compound  space group  system  functional  remark  result
non-crystalline S-Ge-Ga (20 at.% Ge and 15 at.% Ga, balance S)  -  -  ML-HSE06 hybrid DFT  a learned potential made the glass  predicted bandgap without tail states 2.83 eV
silicon(100)–diyttrium carbide interface  -  -  ML-r²SCAN with HSE06 band edges  this method failed a lab check  Schottky barrier height for electrons 0.15 eV
palladium(001)/cobalt monosilicide (001) interface  -  -  ML-r²SCAN+rVV10  this method failed a lab check  interfacial cleavage energy 4.10 J m⁻²
OsSe2Br12  P-3c1  -  ML-r²SCAN+rVV10  -  hole effective mass 5.5 m_e
hexagonal Ga1 O3 Sc1  P6_3cm  calculated at 300 K  ML-r2SCAN meta-GGA  -  isotopically pure lattice thermal conductivity 12.8 W m-1 K-1
Al0.375Ga0.625As/GaAs on AlP(001)  -  -  ML-HSE06+SOC  this method failed a lab check  valence band offset ΔEv (positive if lower in GaAs) -0.23 eV
cubic In1 P1  F-43m  Ru_In  ML-r²SCAN+rVV10 with HSE06 band edges  further charges may be stable  acceptor ionization energy (0/-) 1.28 eV
amorphous Ge6Te55Se39  -  -  ML-r²SCAN with HSE06's shift  a learned potential made the glass; this method failed a lab check  predicted band gap energy by the Tauc method 0.72 eV
Tl2CuMnS4  Fddd  Cr on Cu's site  ML-DD-RSH-CAM  further charges may be stable  charge-state transition level (+/0) referenced to the VBM 0.84 eV
In0.5Al0.4375Ga0.0625As/GaP0.4375Sb0.5625 on InP(001)  -  -  ML-HSE06+SOC  this method failed a lab check  valence band offset ΔEv (positive if lower in GaP0.4375Sb0.5625) -0.59 eV
iron rhodium (100) [Pm-3m] on NaMgAs(001) [P4/nmm]  -  -  ML-r²SCAN+rVV10  this method failed a lab check  work of separation (WoS) 1.19 J m⁻²
zinc(0001)/lanthanum oxyorthosilicate (100) interface  -  -  ML-r²SCAN+rVV10 with HSE06 band edges  -  Schottky barrier height for electrons 2.53 eV
bilayer MnTeO3  -  -  ML-r²SCAN+rVV10  this method failed a lab check  reversible work of separation per unit interface area 0.466 J m⁻²
trigonal Ba1 Pb12 Pd6  P-31m  -  ML-r2SCAN meta-GGA  -  formation enthalpy -0.27 eV per atom
monolayer MoSSe (Se side down) on Ta2Se  -  -  ML-r²SCAN+rVV10  -  work of separation without relaxation 0.34 J m⁻²
non-crystalline Ge-N (37 at.% N, balance Ge, 2.563 g/cm3)  -  -  ML-r2SCAN meta-GGA  a learned potential made the glass  low-frequency dielectric constant 18.1
orthorhombic Be2 Cd1 Gd2 Se2 Te4  Cmc2_1  interstitial Se (Se_i) diffusion, path: the easiest  ML-HSE06 on a learned potential's paths  -  diffusion energy barrier 0.44 eV
cubic Br4 Li2 Zn1  I-43m  calculated at 300 K  ML-r²SCAN+rVV10  -  isotopically pure lattice thermal conductivity 1.13 W m-1 K-1
Lu3Ga5O12 garnet  -  Mg_Lu  ML-r²SCAN with HSE06 band edges  further charges may be stable  acceptor ionization energy (0/-) 1.26 eV
TiSb2 on 6H-SiC(0001)  -  -  ML-r²SCAN with HSE06 band edges  this method failed a lab check  Schottky barrier height for electrons 0.87 eV
YSb  F-43m  -  ML-r²SCAN and r²SCAN+rVV10  -  static dielectric constant κ 10.0
melt-quenched amorphous Si0.5B0.39Li0.11Ox  -  -  ML-r²SCAN+rVV10  a learned potential made the glass  Young modulus 47.7 GPa
cubic Na2 S1  Fm-3m  As_S  ML-r²SCAN with HSE06 band edges  further charges may be stable  acceptor ionization energy (0/-) 2.24 eV
In8Ga9CuSb18  P212121  -  ML-r²SCAN+rVV10  -  αV/3 at room temperature 6.2 ppm/°C